Estimated by a model fitted to DFT

ML-HSE06 gives a C_i interstitial paired with a Co_i interstitial in c-Si a neutral complex dissociation energy of 1.56 eV.

ML-r2SCAN predicts that the 0 state of diffusing Ti interstitials in 3C-SiC has a migration barrier of 2.27 eV.

ML-HSE06 predicts that Mn(Sn) diffusing via V(Sn) with charge -1 in SnO2 (rutile) has a migration energy of 3.39 eV.

ML-predicted r2SCAN gives the 0 state of Fe(i) in polar orthorhombic HfO2 an activation energy for migration of 1.78 eV.

ML-predicted r2SCAN gives the As_O–V_O complex carrying total charge +1 in hafnon, HfSiO4 a migration enthalpy of 2.85 eV.

ML-estimated HSE06 gives Zn substituting for W beside As replacing a W atom in 2H-WSe2 a neutral-state association energy of 0.49 eV.

ML-predicted HSE06 gives a complex of a vanadium interstitial defect and a Cr interstitial defect in cubic diamond (carbon) a binding energy of the complex for Cr$_\text{i}^{•}$ + vanadium$_\text{i}^{•}$ ⇌ (Cr$_\text{i}$-vanadium$_\text{i}$)$^{••}$ (isolated defects minus complex) of 1.12 eV.

ML-estimated r2SCAN gives Re_int^+4 in bixbyite In2O3 an activation energy for migration of 1.8 eV.

surrogate HSE06 gives Ba substituting Zn and migrating via a Zn vacancy in charge state -2 in ZnSe (zinc-blende) a migration barrier of 1.87 eV.

surrogate r2SCAN predicts that interstitial Re diffusion in ZnO (P63mc) (wurtzite, charge +1) has a migration barrier of 1.32 eV.

surrogate HSE06 gives Si at a site normally held by Al in the first coordination shell of Si at a site normally held by Al in sapphire (Al2O3) a binding energy (positive if they attract) (Si_Al(+1) + Si_Al(+1) → Si_Al–Si_Al(+2)) of -0.4 eV.

estimated HSE06 predicts that one Y atom in place of a host Al atom directly beside one Y atom in place of a host La atom in rhombohedral LaAlO3 (remark: shallow levels aren't counted) has a +1/0 level below the conduction band minimum of 5 eV.

ML-r2SCAN gives Zn in interstitial configuration with charge +1 in Si2N2O (Cmc21) (orthorhombic) an energy barrier for diffusion (excluding formation) of 0.4 eV.

surrogate HSE06 predicts that the Ga_Zn-Mg_Zn pair in zinc-blende ZnS (remark: shallow levels aren't counted) has a ε(+1/-1) − E_V of 3.1 eV.

estimated HSE06 gives aluminum substituting for gallium next to substitutional nitrogen on the oxygen sublattice in β-Ga2O3 (C2/m) a binding energy (positive if they attract) (Al_Ga(0) + N_O(+4) + h⁺ → Al_Ga–N_O(+5)) of -0.53 eV.

ML-estimated r2SCAN gives Bi_i, q = +5 in bixbyite Y2O3 a migration barrier of 2.1 eV.